- AgCrZrS<sub>4</sub> (space group Imma, no. 74), temp. 300 K: ML-DFT (r2SCAN) lattice contribution to thermal conductivity in the isotopically pure limit 2.52 W/(m·K)
- a-HfZrO<sub>4</sub> deposited on InAs: ML-r²SCAN with hybrid band edges (remark: a learned potential made the glass; this method failed a lab check) electron tunneling barrier 3.10 eV
- NbS2 (space group P42/mnm), (110) surface: ML-DFT (r2SCAN) γ<sub>surf</sub> 0.26 J m⁻²
- CaAlHf<sub>4</sub>N<sub>7</sub> (space group P6<sub>3</sub>mc, no. 186), (11-20) surface: ML-DFT (r2SCAN) γ<sub>surf</sub> 1.81 J m⁻²